Surrogate-model predictions for real and hypothetical materials (not calculations).

When YZr2Zn2Pt2 in Pmmn is calculated with ML-r2SCAN, the ε2^inter(1.25 eV) is 26.0.

We ran ML-r2SCAN on MgSn₂ in R3̄m and found that its ε2^inter(1.25 eV) is 21.1.

When Ga₂Ru₃Sn in P3̄m1 is calculated with ML-r2SCAN, the ε2^inter(1.25 eV) is 3.79.

We ran ML-r2SCAN on MnPdSi in Fd3̄m and found that its ε2^inter(1.25 eV) is 18.0.